Crystal  Space group  Case  Method  ΔH_sol (elemental solute reference) [eV]
P  P6_3/mmc  platinum dissolved at low concentration  ML-r2SCAN  0.1